Estimates for ideal, clean interfaces

Within ML-estimated r2SCAN+rVV10, cubic Laves phase ScNi2(111) grown on cubic YP(100) is found to have a work of separation W_sep of 2.4 J m-2.
Within ML-estimated r2SCAN+rVV10, cuprite Cu2O(110) grown on rhombohedral PrAlO3(10-14) is found to have a work of separation W_sep of 1.2 J m-2.
Within ML-estimated r2SCAN+rVV10, orthorhombic Fe3Al2Si4(010) grown on zinc-blende BeTe(110) (remark: this method failed a lab check: work of separation) is found to have a work of separation W_sep of 1.2 J m-2.
Within ML-estimated r2SCAN+rVV10, tetragonal NbP(001) grown on monoclinic Ni3Sn4(100) is found to have a work of separation W_sep of 3.9 J m-2.
Within ML-estimated r2SCAN+rVV10, P6/mmm ThIr5(0001) on P63/mmc Mg(0001) is found to have a work of separation W_sep of 4.5 J m-2.
Within ML-estimated r2SCAN+rVV10, fcc Rh(111) grown on hexagonal Co(10-10) is found to have a work of separation W_sep of 4.3 J m-2.
cubic AlSb(111)B grown on trigonal BaMg2As2(0001) was studied in ML-estimated r2SCAN+rVV10, where its work of separation W_sep equals 1.1 J m-2.
cubic Rb2Se(111) grown on orthorhombic Ca3VN3(010) was studied in ML-estimated r2SCAN+rVV10, where its work of separation W_sep equals 0.4 J m-2.
hexagonal Pd2Ge(10-10) grown on β′-NbRu(101) was studied in ML-estimated r2SCAN+rVV10, where its work of separation W_sep equals 3.8 J m-2.
Within ML-estimated r2SCAN+rVV10, cubic V3Si(110) grown on hexagonal Sc5Si3(10-10) is found to have a work of separation W_sep of 3.8 J m-2.
Within ML-estimated r2SCAN+rVV10, tetragonal TaO2(101) grown on hexagonal MoN(10-11) is found to have a work of separation W_sep of 2.9 J m-2.
a film of RuAl(110) on Ti-terminated CaTiO3(010) (orthorhombic perovskite structure) was studied in ML-estimated r2SCAN+rVV10 (remark: this method failed a lab check: a work of adhesion's change between two substrates), where its work of separation W_sep equals 1.8 J m-2.
Within ML-estimated r2SCAN+rVV10, Fm-3m ZrC(100) on P42/mnm NiF2(100) (remark: this method failed a lab check: work of separation) is found to have a work of separation W_sep of 0.9 J m-2.
Within ML-estimated r2SCAN+rVV10, monazite NdPO4(010) grown on tetragonal AgAuF4(110) is found to have a work of separation W_sep of 0.7 J m-2.
Fm-3m Co2FeAl(111) on I4/mmm SnF4(001) was studied in ML-estimated r2SCAN+rVV10 (remark: this method failed a lab check: work of separation), where its work of separation W_sep equals 1.2 J m-2.
a film of La(111) on YPO4(100) (zircon structure) was studied in ML-estimated r2SCAN+rVV10 (remark: this method failed a lab check: a work of adhesion's change between two substrates), where its work of separation W_sep equals 1.2 J m-2.
Within ML-estimated r2SCAN+rVV10, a film of NiAl(110) on W5Si3(101) (W5Si3 structure) (remark: this method has passed no lab check, and failed one on pairs that react) is found to have a work of separation W_sep of 3.5 J m-2.
Within ML-estimated r2SCAN+rVV10, Ca(001) on Nb2C(01−12) (anti-CdI2 structure) (remark: this method has passed no lab check, and failed one on pairs that react) is found to have a work of separation W_sep of 1.9 J m-2.
P63/mmc Ru(0001) on I41/amd Zr9S2(101) was studied in ML-estimated r2SCAN+rVV10, where its work of separation W_sep equals 4.4 J m-2.
marcasite-type NiSb2(101) grown on tetragonal TaMoN(001) was studied in ML-estimated r2SCAN+rVV10, where its work of separation W_sep equals 1.4 J m-2.
Within ML-estimated r2SCAN+rVV10, orthorhombic La3TaO7(100) grown on α-NdB3O6(10-1) is found to have a work of separation W_sep of 1 J m-2.
Within ML-estimated r2SCAN+rVV10, P63/mmc Ta2AlC(0001) on Fm-3m Rh(111) is found to have a work of separation W_sep of 6.4 J m-2.
Within ML-estimated r2SCAN+rVV10, B2 VTc(100) grown on tetragonal HfSiS(001) is found to have a work of separation W_sep of 2.2 J m-2.
monoclinic ZrTe3(001) grown on face-centered cubic Ag(100) was studied in ML-estimated r2SCAN+rVV10, where its work of separation W_sep equals 1 J m-2.